Estimated by a model fitted to DFT

Task: estimate the ML-predicted HSE06 result for a nearest-neighbor Mg_Hf–Te_O pair in HfO2 (Pca21, orthorhombic).
Answer: pairing energy (positive if bound) for Mg_Hf[-2] + Te_O[-2] → (Mg_Hf-Te_O)[-4] 0.09 eV

Task: estimate the surrogate HSE06 result for a nearest-neighbor Va_O–Li_i pair in theta-Al2O3 (remark: shallow levels aren't counted).
Answer: (+1/+3) defect level above the top of the valence band 2.64 eV

Task: estimate the surrogate HSE06 result for Cl on N's site next to Fe on Al's site in wurtzite AlN (P63mc) (remark: shallow levels aren't counted).
Answer: (+1/+2) defect level above the top of the valence band 1.72 eV

Q: What does surrogate HSE06 give for a nearest-neighbor B_C–Ge_Si pair in 3C-SiC (F-43m, cubic)?
A: The pairing energy (positive if bound) for B_C[-1] + Ge_Si[0] → (B_C-Ge_Si)[-1] is 0.1 eV.

Q: What does ML-estimated HSE06 give for a nearest-neighbor Sr_Si–Y_Si pair in low quartz (SiO2) (remark: shallow levels aren't counted)?
A: The (-3/-2) defect level above the top of the valence band is 4.68 eV.

Task: estimate the ML-HSE06 result for a nearest-neighbor Hf_Zr–Ni_i pair in monoclinic ZrO2.
Answer: pairing energy (positive if bound) for Hf_Zr[0] + Ni_i[-1] → (Hf_Zr-Ni_i)[-1] 0.1 eV

Task: estimate the estimated HSE06 result for a nearest-neighbor Cr_i–Cu_i pair in diamond cubic Si.
Answer: pairing energy (positive if bound) for Cr_i[+1] + Cu_i[0] → (Cr_i-Cu_i)[+1] 0.58 eV

Q: What does ML-HSE06 give for a nearest-neighbor As_O–Ti_Hf pair in HfSiO4 (I41/amd, tetragonal) (remark: shallow levels aren't counted)?
A: The (+2/+3) defect level above the top of the valence band is 1.88 eV.